According to ML-r2SCAN+rVV10, triclinic BrH10NO2S13 (P-1) has a hole density of states mass of 7.0 m_e.
According to ML-r2SCAN with HSE06's shift, melt-quenched amorphous Si0.63Bi0.37O1.815 (remark: a learned potential made the glass; this method failed a lab check) has a refractive index at 633 nm of 1.824.
At the ML-r2SCAN shifted to the HSE06 gap level, hexagonal AlCoNd3S7 (P63) shows a refractive index at 589 nm (across c) of 2.60.
According to ML-r2SCAN+U, V3S5 (Cmcm) has a size of the spin polarisation at Fermi level of 93.1 %.